Estimates for ideal, clean interfaces

Crystal & Method & Remark & Ideal work of separation [J/m²] \\
\hline
Im-3m Li(110) on Pm-3m Ni3Ge(100) & estimated r2SCAN+rVV10 & - & 2.54 \\
orthorhombic BaCu2Se2(100) with a hexagonal manganese telluride (0001) overlayer & estimated r2SCAN+rVV10 & - & 0.88 \\
monoclinic hafnium triselenide (001) with a tetragonal Hf2Ge(112) overlayer & estimated r2SCAN+rVV10 & this method failed a lab check: work of separation & 1.84 \\
cubic calcium selenide (100) with a cubic gallium antimonide (110) overlayer & estimated r2SCAN+rVV10 & - & 0.37 \\
trigonal bismuth phosphate (0001) with a β-YSF(0001) overlayer & estimated r2SCAN+rVV10 & - & 1.25 \\
titanium disilicide (010) [Cmcm] with an orthorhombic dimolybdenum carbide (111) overlayer & estimated r2SCAN+rVV10 & - & 4.3 \\
tetragonal titanium hydride (112) with a bcc cesium(100) overlayer & estimated r2SCAN+rVV10 & - & 0.58 \\
hexagonal potassium bismuthide (10-10) with a fcc rhodium(100) overlayer & estimated r2SCAN+rVV10 & this method failed a lab check: work of separation & 1.48 \\
tetragonal titanium trialuminide (001) with a cubic FeNi3(100) overlayer & estimated r2SCAN+rVV10 & - & 4.86 \\
L12 ScRh3(111) with a cubic lanthanum monotelluride (100) overlayer & estimated r2SCAN+rVV10 & - & 2.52 \\
Im-3m Ta(100) on R-3m CuGaO2(01-12) & estimated r2SCAN+rVV10 & this method failed a lab check: work of separation & 2.43 \\
strontium(001) in contact with diniobium carbide (0001) & estimated r2SCAN+rVV10 & this method has passed no lab check, and failed one on pairs that react & 1.83 \\
paraelectric barium aluminate (0001) with an α-Mg3Sb2(0001) overlayer & estimated r2SCAN+rVV10 & - & 1.63 \\
hexagonal indium nitride (11-20) with a cubic Ni3Ge(110) overlayer & estimated r2SCAN+rVV10 & this method failed a lab check: work of separation & 2.85 \\
trigonal CaO2H2(0001) with a rhombohedral In6WO12(0001) overlayer & estimated r2SCAN+rVV10 & - & 0.48 \\
orthorhombic Hf3AlN(001) with a D022 NbGa3(101) overlayer & estimated r2SCAN+rVV10 & - & 3.16 \\
tetragonal AlInAs2(112) [zincblende (110)] with a fcc platinum(110) overlayer & estimated r2SCAN+rVV10 & this method failed a lab check: work of separation & 3.14 \\
bcc tantalum(100) with a tetragonal tantalum arsenide (103) overlayer & estimated r2SCAN+rVV10 & - & 3.6 \\
cerium(111) in contact with molybdenum mononitride (10−10) & estimated r2SCAN+rVV10 & this method has passed no lab check, and failed one on pairs that react & 3.16 \\
tetragonal InGaSb2(001) [zincblende (100)] with a D03 triiron aluminide (100) overlayer & estimated r2SCAN+rVV10 & this method failed a lab check: work of separation & 2.54 \\
cubic FeNi3(110) with a bcc cesium(110) overlayer & estimated r2SCAN+rVV10 & - & 0.96 \\
tetragonal MnGa(001) with a hexagonal molybdenum mononitride (10-10) overlayer & estimated r2SCAN+rVV10 & - & 4.11 \\
rhombohedral KSmS2(10-14) with a cubic TbNiSb(110) overlayer & estimated r2SCAN+rVV10 & - & 0.89 \\
perovskite yttrium scandate (100) with an α-SrTa2O6(001) overlayer & estimated r2SCAN+rVV10 & - & 1.73 \\